Surrogate-model predictions

Calculations on a complex of a potassium interstitial and zinc incorporated on the aluminum sublattice in wurtzite aluminium nitride with ML-estimated HSE06 hybrid DFT yield a binding energy (positive if they attract) (Fermi level at the conduction band's bottom) of 0.7 eV.